ML estimates for real and hypothetical materials

When interstitial aluminum in orthorhombic Al1 Fe3 O6 (space group No. 36) is calculated with ML-hybrid DFT (HSE06) (remark: further charges may be stable), the (0/+) level relative to the valence band maximum is 3.37 eV.